Estimated by a model fitted to DFT

Calculations on PdTe(10-10) (P6_3/mmc) on BaSiO3(001) (P2_12_12_1) with ML-predicted r²SCAN+rVV10 (remark: this method failed a lab check: work of separation) yield a work per unit area to separate the interface into two free surfaces of 0.3 J/m².
With ML-predicted r²SCAN+rVV10, we obtain for P-3m1 PtTe2(0001) on Pnma BaCu2S2(101) (remark: this method failed a lab check: work of separation) a work per unit area to separate the interface into two free surfaces of 0.43 J/m².
Calculations on Sr2Nb5O9(001) (P4/mmm) on As2Se3(010) (P2_1/c) with ML-predicted r²SCAN+rVV10 (remark: this method failed a lab check: work of separation) yield a work per unit area to separate the interface into two free surfaces of 0.92 J/m².
With ML-predicted r²SCAN+rVV10, we obtain for PtCoO2(01-12) (R-3m) on Li2S(110) (Fm-3m) (remark: this method failed a lab check: work of separation) a work per unit area to separate the interface into two free surfaces of 0.96 J/m².
With ML-predicted r²SCAN+rVV10, we obtain for P63/mmc AuSn(0001) on R-3m NaScO2(10-14) (remark: this method failed a lab check: work of separation) a work per unit area to separate the interface into two free surfaces of 0.56 J/m².
With ML-predicted r²SCAN+rVV10, we obtain for Cr3C2(001) (Pnma) on K2Se3(010) (Cmc2_1) (remark: this method failed a lab check: work of separation) a work per unit area to separate the interface into two free surfaces of 2.82 J/m².
Calculations on Ca(100) (Fm-3m) on Al(111) (Fm-3m) with ML-predicted r²SCAN+rVV10 yield a work per unit area to separate the interface into two free surfaces of 1.46 J/m².
Calculations on TaN-ended ε-TaN-structured TaN(11−21) with a Mg(0001) overlayer with ML-predicted r²SCAN+rVV10 (remark: this method has passed no lab check, and failed one on pairs that react) yield a reversible work per unit area to separate the interface into two free surfaces of 2.35 J/m².